{"compound": "K2CdF4", "space_group": "I4/mmm", "system": "(112) slab, from the bulk band edges", "method": "ML-r²SCAN+U", "electron affinity [eV]": 2.16}
{"compound": "KOH", "space_group": "P2_1/c", "system": "(11-2) slab, from the bulk band edges", "method": "ML-r²SCAN", "electron affinity [eV]": -0.31}
{"compound": "ordered Zn0.5Cd0.5O", "space_group": "R-3m", "system": "(10-14) slab, from the bulk band edges", "method": "ML-r²SCAN", "electron affinity [eV]": 4.42}
{"compound": "CaTa2O6", "space_group": "C2/m", "system": "(20-1) slab, from the bulk band edges", "method": "ML-r²SCAN", "electron affinity [eV]": 2.97}
{"compound": "Ba2InTaO6", "space_group": "C2/m", "system": "(201) slab, from the bulk band edges", "method": "ML-r²SCAN", "electron affinity [eV]": 1.17}
{"compound": "AgMg2InS4", "space_group": "P4/mbm", "system": "(201) slab, from the bulk band edges", "method": "ML-r²SCAN+rVV10", "electron affinity [eV]": 4.32}
{"compound": "YGaO3", "space_group": "Pnma", "system": "(121) slab, from the bulk band edges", "method": "ML-HSE", "electron affinity [eV]": 2.25}
{"compound": "Sr4IrTaO8", "space_group": "Cmmm", "system": "(021) slab, from the bulk band edges", "method": "ML-r²SCAN", "electron affinity [eV]": 1.31}
{"compound": "Sr4Nb2O9", "space_group": "P63/m", "system": "(0001) surface, from the bulk band edges", "method": "ML-r²SCAN", "electron affinity [eV]": -0.47}
{"compound": "MgCl2", "space_group": "Pa-3", "system": "(111) surface, from the bulk band edges", "method": "ML-r²SCAN", "electron affinity [eV]": 2.42}
{"compound": "Ca2CoWO6", "space_group": "C2/m", "system": "(001) slab, from the bulk band edges", "method": "ML-r²SCAN+U", "electron affinity [eV]": 1.81}
{"compound": "CaO", "space_group": "P3_221", "system": "(10-12) slab, from the bulk band edges", "method": "ML-HSE", "electron affinity [eV]": -0.22}
{"compound": "ScSi3N5", "space_group": "P212121", "system": "(001) surface, from the bulk band edges", "method": "ML-r²SCAN", "electron affinity [eV]": 2.22}
{"compound": "SrZn(CN2)2", "space_group": "Pbca", "system": "(210) surface, from the bulk band edges", "method": "ML-HSE", "electron affinity [eV]": 1.38}
{"compound": "SrPTe3", "space_group": "P2_1/c", "system": "(100) slab, from the bulk band edges", "method": "ML-r²SCAN+rVV10", "electron affinity [eV]": 3.73}
{"compound": "Co3BeO4", "space_group": "Pmn2_1", "system": "(110) slab, from the bulk band edges", "method": "ML-HSE", "electron affinity [eV]": 2.89}